Machine-learning estimates, not calculations

* PrHg(111) [Pm-3m] on top of Nb(100) [Im-3m]: surrogate r2SCAN+rVV10 work of separation 2.53 J m-2
* Al(110) [Fm-3m] on top of LaSeF(10-12) [P63/mmc]: surrogate r2SCAN+rVV10 (remark: this method failed a lab check: work of separation) work of separation 0.96 J m-2